Within ML-hybrid DFT (HSE06), Rb3Be2F8 [R-3m] is found to have a predicted band gap of 0.00 eV. Within ML-DFT (r2SCAN), B2Be7C3 [P-1, triclinic] is found to have a mean linear thermal expansion at 300 K of 7.7 ppm/K. the platinum(111)/magnesium silicon nitride (100) interface was studied in ML-r2SCAN+rVV10 with HSE06 band edges, where its electron barrier equals 3.65 eV. amorphous Ge56Zn21N14Ga9 oxide was studied in ML-r2SCAN with HSE06's shift (remark: a learned potential made the glass; this method failed a lab check), where its predicted Tauc gap equals 3.99 eV.